Calculated results with some random noise added

| formula | space group | case | method | remark | result |
|---|---|---|---|---|---|
| α-quartz SiO2 | P3221 | Al_Si-Mg_Si pair | approximate HSE06 | the host may rearrange around Al_Si–Mg_Si(0); the host may rearrange around Mg_Si(0) | neutral-state association energy 1.82 eV |
| monoclinic HfO2 | P21/c | complex of calcium at a hafnium site and interstitial copper | approximate HSE06 | - | binding energy (Fermi level at mid-gap) 1.2 eV |
| wurtzite GaN | P63mc | nearest-neighbour pair of Sc on the Ga sublattice and substitutional Cd on the Ga site | approximate HSE06 | - | fixed-charge binding energy (q = 0) -0.19 eV |
| 4H-SiC | - | B_Si-O_C pair | approximate HSE06 | - | binding energy (positive if they attract) (B_Si(-1) + O_C(+1) → B_Si–O_C(0)) 1.69 eV |